Neural-network predictions for known or invented materials.

ML-DFT-r2SCAN run on Ti9Nb6In4C9Se6 [R3m] finished: plasma frequency = 2.7 eV
ML-DFT-r2SCAN run on YLa₃Mg₂ [P4/mmm, #123] finished: plasma frequency = 2.7 eV
ML-DFT-r2SCAN run on Mg13InGaSiAu2 [P4/mmm] finished: plasma frequency = 5.8 eV
ML-r2SCAN+rVV10 run on Y₉HfBe₅Cu₉As₁₂ [P4mm, #99] finished: plasma frequency = 3.0 eV